Estimates for ideal, clean interfaces

Compound	Method	Remark	Work of separation [J/m²]
cubic Laves phase YPt2(100)/TiSi2(010) (Cmcm) junction	estimated r²SCAN+rVV10	-	3.32
monoclinic CoGe(110)/cubic GeTe(110) junction	estimated r²SCAN+rVV10	this method failed a lab check: work of separation	1.66
fcc Cu(100)/hexagonal V2AlC(0001) junction	estimated r²SCAN+rVV10	-	4.45
Im-3m Na(110) on Fd-3m MgAl2O4(110)	estimated r²SCAN+rVV10	this method failed a lab check: work of separation	0.98
brownmillerite-type Ca2Al2O5(010)/cubic SrO(100) junction	estimated r²SCAN+rVV10	-	1.06
CoAl(110) bonded to CaO(110)	estimated r²SCAN+rVV10	this method failed a lab check: a work of adhesion's change between two substrates	1.52
hexagonal NiSb(10-10)/rhombohedral NaYS2(0001) junction	estimated r²SCAN+rVV10	this method failed a lab check: work of separation	0.38
Fm-3m HoTe(100) on Im-3m Mo(110)	estimated r²SCAN+rVV10	-	2.35
cubic CoSi(111)/hexagonal Pd2Si(10-10) junction	estimated r²SCAN+rVV10	-	3.67
B2 HoRh(110)/orthorhombic CaCl2(110) junction	estimated r²SCAN+rVV10	this method failed a lab check: work of separation	0.68
hexagonal MgB2(0001)/tetragonal Co2B(110) junction	estimated r²SCAN+rVV10	-	5.31
I41/amd Mo2N(001) on Cmcm Nb2B3(010)	estimated r²SCAN+rVV10	-	3.86
Pm-3m YZn(110) on Pnma SrCO3(101)	estimated r²SCAN+rVV10	this method failed a lab check: work of separation	1
columbite CaNb2O6(100)/stannite Ag2ZnSnS4(001) junction	estimated r²SCAN+rVV10	-	1.28
cubic InP(100)/tetragonal BaTiO3(100) junction	estimated r²SCAN+rVV10	-	1.22
hcp Os(10-10)/L12 ThRh3(100) junction	estimated r²SCAN+rVV10	-	5.16
Be(0001) bonded to tetragonal zirconia-type ZrO2(101)	estimated r²SCAN+rVV10	this method failed a lab check: a work of adhesion's change between two substrates	1.36
Fm-3m ZrO2(111) on P-3m1 MgO2H2(0001)	estimated r²SCAN+rVV10	-	0.49
Pm-3m HoTl(110) on Pnma Ni2Ge(001)	estimated r²SCAN+rVV10	-	3.54
tetragonal WSi2(110)/hexagonal Ta5N6(0001) junction	estimated r²SCAN+rVV10	-	2.92
I4/mmm WSi2(101) on I-42d MgGeAs2(100)	estimated r²SCAN+rVV10	this method failed a lab check: work of separation	1.63
P63/mmc Zr(0001) on Fm-3m RbBr(110)	estimated r²SCAN+rVV10	this method failed a lab check: work of separation	0.63
orthorhombic YSi(010)/face-centered cubic Ni(111) junction	estimated r²SCAN+rVV10	-	2.85
Rh(001) bonded to PtSi(111)	estimated r²SCAN+rVV10	this method has passed no lab check, and failed one on pairs that react	4.29
P42/mnm FeGa3(101) on P-4m2 CdZnTe2(100) [zincblende (110)]	estimated r²SCAN+rVV10	-	1.22
tetragonal HfH2(112)/cubic ZnGa2O4(110) junction	estimated r²SCAN+rVV10	this method failed a lab check: work of separation	2.26
hexagonal Mo2GaC(10-10)/trigonal Ag2F(01-11) junction	estimated r²SCAN+rVV10	-	1.32
cubic TaIr3(100)/orthorhombic TiSi(110) junction	estimated r²SCAN+rVV10	-	4.66
chalcopyrite CuBS2(101)/cubic C(100) junction	estimated r²SCAN+rVV10	-	2.17
P21/m TaSe3(10-2) on Fm-3m YH2(110)	estimated r²SCAN+rVV10	-	1.83
α-Th(111)/cubic NaCl(100) junction	estimated r²SCAN+rVV10	this method failed a lab check: work of separation	0.28
P63/mmc Ta4AlC3(0001) on Pm-3n Nb3Ge(111)	estimated r²SCAN+rVV10	-	3.9